Task: estimate the ML-r2SCAN with hybrid band edges result for the interface between a-ErScO3 and AlGaAs2 (remark: a learned potential made the glass; this method failed a lab check; 4f levels left out).
Answer: conduction-edge offset (ErScO3 relative to AlGaAs2) 1.29 eV

Task: estimate the ML-r2SCAN with hybrid band edges result for the interface between a-Sn0.9Al0.1Se1.95 and GaN (remark: a learned potential made the glass; this method failed a lab check).
Answer: conduction-edge offset (Sn0.9Al0.1Se1.95 relative to GaN) 0.17 eV

Task: estimate the ML-r2SCAN with hybrid band edges result for amorphous B0.9Ta0.1O1.16N0.29 on monolayer WS2 (remark: a learned potential made the glass; this method failed a lab check).
Answer: conduction-edge offset (B0.9Ta0.1O1.16N0.29 relative to WS2) 2.05 eV

Task: estimate the ML-r2SCAN with hybrid band edges result for amorphous Er0.6Si0.4O1.7 on 4H-SiC (remark: a learned potential made the glass; this method failed a lab check; 4f levels left out).
Answer: conduction-edge offset (Er0.6Si0.4O1.7 relative to 4H-SiC) 1.33 eV

Q: What does ML-r2SCAN with hybrid band edges give for the interface between a-Al0.8Si0.2O1.6 and Ge (remark: a learned potential made the glass; this method failed a lab check)?
A: The conduction-edge offset (Al0.8Si0.2O1.6 relative to Ge) is 3.21 eV.

Q: What does ML-r2SCAN with hybrid band edges give for the interface between a-Al0.5P0.5O1.45N0.36 and 4H-SiC (remark: a learned potential made the glass; this method failed a lab check)?
A: The conduction-edge offset (Al0.5P0.5O1.45N0.36 relative to 4H-SiC) is 2.45 eV.

Q: What does ML-r2SCAN with hybrid band edges give for the interface between a-Ta0.6Ge0.4O2.3 and 1L-WSe2 (remark: a learned potential made the glass; this method failed a lab check)?
A: The conduction-edge offset (Ta0.6Ge0.4O2.3 relative to WSe2) is 0.43 eV.

Task: estimate the ML-r2SCAN with hybrid band edges result for the interface between a-Sr0.6Ta0.4O1.6 and GaN (remark: a learned potential made the glass; this method failed a lab check).
Answer: conduction-edge offset (Sr0.6Ta0.4O1.6 relative to GaN) 1.82 eV

Q: What does ML-r2SCAN with hybrid band edges give for amorphous Si0.6P0.4N1.2 on GaN (remark: a learned potential made the glass; this method failed a lab check)?
A: The conduction-edge offset (Si0.6P0.4N1.2 relative to GaN) is 2.37 eV.

Q: What does ML-r2SCAN with hybrid band edges give for the interface between a-Ti0.8Ga0.2O1.9 and 1L-MoS2 (remark: a learned potential made the glass; this method failed a lab check)?
A: The conduction-edge offset (Ti0.8Ga0.2O1.9 relative to MoS2) is 0.60 eV.

Q: What does ML-r2SCAN with hybrid band edges give for the interface between a-Nb0.7Zr0.3O2.35 and SiGe (remark: a learned potential made the glass; this method failed a lab check)?
A: The conduction-edge offset (Nb0.7Zr0.3O2.35 relative to SiGe) is 0.63 eV.

Q: What does ML-r2SCAN with hybrid band edges give for the interface between a-Ho0.7Ti0.3O1.2N0.3 and 4H-SiC (remark: a learned potential made the glass; this method failed a lab check; 4f levels left out)?
A: The conduction-edge offset (Ho0.7Ti0.3O1.2N0.3 relative to 4H-SiC) is -0.20 eV.

Q: What does ML-r2SCAN with hybrid band edges give for amorphous Ta0.8Si0.2O2.06N0.23 on GaSb (remark: a learned potential made the glass; this method failed a lab check)?
A: The conduction-edge offset (Ta0.8Si0.2O2.06N0.23 relative to GaSb) is 1.30 eV.

Task: estimate the ML-r2SCAN with hybrid band edges result for amorphous Ti0.8P0.2O2.1 on 4H-SiC (remark: a learned potential made the glass; this method failed a lab check).
Answer: conduction-edge offset (Ti0.8P0.2O2.1 relative to 4H-SiC) 0.11 eV

Task: estimate the ML-r2SCAN with hybrid band edges result for the interface between a-Sn0.5Ti0.5O0.91N0.39 and In2AsP (remark: a learned potential made the glass; this method failed a lab check).
Answer: conduction-edge offset (Sn0.5Ti0.5O0.91N0.39 relative to In2AsP) 1.14 eV

Task: estimate the ML-r2SCAN with hybrid band edges result for amorphous La0.8Ti0.2O1.6 on GaN (remark: a learned potential made the glass; this method failed a lab check).
Answer: conduction-edge offset (La0.8Ti0.2O1.6 relative to GaN) 1.81 eV